Estimates for ideal, clean interfaces

Fd-3m MgCu2(100) on Pnma MoGe2(101) | ML-predicted r2SCAN+rVV10 | ideal work of separation 2.6 J m⁻²
cubic ZnSe(100) covered by cubic ZnGa<sub>2</sub>O<sub>4</sub>(100) | ML-predicted r2SCAN+rVV10 | ideal work of separation 1.7 J m⁻²
tetragonal Ca<sub>3</sub>BN<sub>3</sub>(110) covered by tetragonal Pd<sub>4</sub>Se(100) | ML-predicted r2SCAN+rVV10 (remark: this method failed a lab check: work of separation) | ideal work of separation 2 J m⁻²
cubic NbO(100) covered by tetragonal Pd<sub>4</sub>S(110) | ML-predicted r2SCAN+rVV10 | ideal work of separation 3.9 J m⁻²
AlB2-type YbSi<sub>2</sub>(11-21) covered by cubic ZrN(100) | ML-predicted r2SCAN+rVV10 | ideal work of separation 1.7 J m⁻²
cubic SrMg(110) covered by fcc Pt(111) | ML-predicted r2SCAN+rVV10 | ideal work of separation 3.5 J m⁻²
Im-3m Fe(110) on Pm-3n Nb3Au(111) | ML-predicted r2SCAN+rVV10 | ideal work of separation 4.2 J m⁻²
cubic ZnGa<sub>2</sub>O<sub>4</sub>(100) covered by cubic CsCl(100) | ML-predicted r2SCAN+rVV10 | ideal work of separation 1 J m⁻²